Machine-learning estimates, not calculations

ML-r2SCAN+rVV10 predicts that an IrAs3 (110) (Im-3)/GaF3 (10-14) (R-3c) stack has an interfacial work of separation of 0.79 J m⁻². ML-r2SCAN+rVV10 predicts that a Gd2BiO2 (101) (I4/mmm)/Rb2PtS2 (011) (Immm) stack (remark: this method failed a lab check: work of separation) has an interfacial work of separation of 0.68 J m⁻². ML-r2SCAN+rVV10 predicts that an InAs (111)A (F-43m)/LaSeF (0001) (P6_3/mmc) stack has an interfacial work of separation of 0.89 J m⁻². ML-r2SCAN+rVV10 gives a LuRh2 (110) (Fd-3m)/ZrB12 (110) (Fm-3m) stack an interfacial work of separation of 4.98 J m⁻².